# Neural-network predictions for real and hypothetical materials (not simulated directly)

## NiHfF7 (P21)
ML-r2SCAN results
predicted band gap: 0.70 eV

## Cr3Te2SeS18 (P21)
ML-r²SCAN+rVV10 results
predicted band gap: 1.42 eV